1. AgCdBeAlS4 in I-4: ML-r2SCAN + spin-orbit coupling spin-splitting parameter α of the valence band 0.1356 eV Å
2. LaZnGeBr in R-3m: ML-r2SCAN + spin-orbit coupling spin-splitting parameter α of the valence band 0.0000 eV Å
3. C4O10SSn in P21/c: ML-r2SCAN + spin-orbit coupling spin-splitting parameter α of the valence band 0.0000 eV Å
4. TiAl4SiO10 in P-1: ML-r2SCAN + spin-orbit coupling spin-splitting parameter α of the valence band 0.0000 eV Å
5. Lu(OH)2Cl in P21/m: ML-r2SCAN + spin-orbit coupling spin-splitting parameter α of the valence band 0.0000 eV Å
6. La2OTeF2 in P63/m: ML-r2SCAN + spin-orbit coupling spin-splitting parameter α of the valence band 0.0000 eV Å
7. Ba4HfAu2F18 in P4mm: ML-r2SCAN + spin-orbit coupling spin-splitting parameter α of the valence band 0.0827 eV Å
8. Cs2CdHfSe4 in P2/m: ML-r2SCAN + spin-orbit coupling spin-splitting parameter α of the valence band 0.0000 eV Å
9. BaAg(SO4)2 in C2/m: ML-r2SCAN + spin-orbit coupling spin-splitting parameter α of the valence band 0.0000 eV Å
10. K2MgI4 in Pnma: ML-r2SCAN + spin-orbit coupling spin-splitting parameter α of the valence band 0.0000 eV Å
11. Na4Sr3(CO3)4(OH)2 in P21/c: ML-r2SCAN + spin-orbit coupling spin-splitting parameter α of the valence band 0.0000 eV Å
12. Fr2NaLaF6 in Fm-3m: ML-r2SCAN + spin-orbit coupling spin-splitting parameter α of the valence band 0.0000 eV Å
13. Sr5N3F in I4/mcm: ML-r2SCAN + spin-orbit coupling spin-splitting parameter α of the valence band 0.0000 eV Å
14. Rb2Sr2O3 in C2/m: ML-r2SCAN + spin-orbit coupling spin-splitting parameter α of the valence band 0.0000 eV Å
15. TlInGeCl6 in P312: ML-r2SCAN + spin-orbit coupling spin-splitting parameter α of the valence band 0.0618 eV Å
16. potassium metasilicate in C2/c: ML-r2SCAN + spin-orbit coupling spin-splitting parameter α of the valence band 0.0000 eV Å